## strontium nickel fluoride SrNiF₄ in I4/mcm
ML-r²SCAN+SOC results
SOC-corrected r2SCAN band gap: 3.27 eV